We used a machine-learned model to estimate what the named method would give for every value below; these are not calculations or measurements. Some random noise has been added.

Going by surrogate r2SCAN+rVV10, the work of separation after relaxation for a film of La(111) on Hf-ended orthorhombic perovskite-structured SrHfO3(010) with 6.8 atoms/nm² of Cr at the interface (remark: this method failed a lab check: a work of adhesion's change between two substrates) should be 1.5 J m-2.
The predicted work of separation (relaxed, with the impurity staying on whichever surface gives the lower energy) for La(111) in contact with rock salt-structured TaC(110) across an interface containing 7.1 atoms/nm² of B (remark: not checked against measurements), using surrogate r2SCAN, is 3.2 J m-2.
In the surrogate r2SCAN+rVV10 description of GeO2(0001) (quartz type) coated with Ir(111), with a sheet density of 1.2e15 O atoms per cm² at the boundary (remark: this method failed a lab check: a work of adhesion's change between two substrates), the relaxed interfacial work of separation is about 0.45 J m-2.
For Rh(001) on bixbyite-structured Sc2O3(110) with Zr at 0.56 monolayer coverage trapped beneath the film (remark: this method failed a lab check: a work of adhesion's change between two substrates), we find the surrogate r2SCAN+rVV10 relaxed film-substrate work of separation to be 2.7 J m-2.
The value we adopt for the surrogate r2SCAN+rVV10 relaxed separation energy per unit area of an overlayer of Cu(111) on CrB-structured VB(101) with 1.3e15 atoms/cm² of Cl at the buried interface (remark: this method has passed no lab check, and failed one on pairs that react) is 1.84 J m-2.
If surrogate r2SCAN is used for the Al(111)/Nb-ended aluminium diboride-structured NbB2(0001) junction incorporating 10.3 atoms of F per square nanometre (remark: not checked against measurements), the resulting work of adhesion (energy per area to part the interface into relaxed surfaces, leaving the impurity where the energy is lower) is 0.6 J m-2.
Property: relaxed adhesion energy (work per area to split the interface, minimized over which surface keeps the impurity); system: Zn(0001) in contact with Al2O3(0001) (corundum type) across an interface containing 12.8 atoms of Zr per square nanometre (remark: this method failed a lab check: a work of adhesion's change between two substrates); surrogate r2SCAN+rVV10 value: 3.0 J m-2.
